Machine-learning estimates, not calculations

BAs (space group F-43m), interstitial Ge (Ge(i)) diffusion, zinc-blende, q = +2; surrogate HSE06 hybrid DFT; migration barrier: 2.07 eV
wurtzite AlN (space group P63mc), La on Al's site next to Sc on Al's site; surrogate HSE06 hybrid DFT (remark: shallow levels aren't counted); donor ionization energy (0/+): 5.02 eV